Surrogate-model predictions

ML-estimated r2SCAN+rVV10 run on film of PrPt2(111) on La2SiO5(010) (remark: this method failed a lab check: work of separation) finished: work of separation = 1.58 J/m^2
ML-estimated r2SCAN+rVV10 run on film of Ti3AlC(100) on Ta2GaC(0001) finished: work of separation = 4.5 J/m^2
ML-estimated r2SCAN+rVV10 run on Ccce AuSn4(010) on Fm-3m NdTe(100) finished: work of separation = 1.21 J/m^2
ML-estimated r2SCAN+rVV10 run on Fm-3m Au(100) on Pm-3m YPd3(110) finished: work of separation = 3.03 J/m^2
ML-estimated r2SCAN+rVV10 run on film of AuZn(110) on AgAlTe2(110) (remark: this method failed a lab check: work of separation) finished: work of separation = 0.94 J/m^2
ML-estimated r2SCAN+rVV10 run on film of ZrRh3(110) on Au(110) finished: work of separation = 4.24 J/m^2
ML-estimated r2SCAN+rVV10 run on film of MoGe2(001) on ZnSiO3(110) (remark: this method failed a lab check: work of separation) finished: work of separation = 1.36 J/m^2
ML-estimated r2SCAN+rVV10 run on R-3c InF3(01-12) on I41/amd ZrSiO4(100) finished: work of separation = 1.55 J/m^2
ML-estimated r2SCAN+rVV10 run on film of MoSe2(0001) on cubic GeTe(100) finished: work of separation = 0.34 J/m^2
ML-estimated r2SCAN+rVV10 run on film of Pa(110) on PdCoO2(0001) finished: work of separation = 6.1 J/m^2
ML-estimated r2SCAN+rVV10 run on P42/mnm RuO2(100) on P63/mmc MoTe2(0001) (remark: this method failed a lab check: work of separation) finished: work of separation = 0.41 J/m^2
ML-estimated r2SCAN+rVV10 run on film of FeCo(110) on In(101) finished: work of separation = 2.49 J/m^2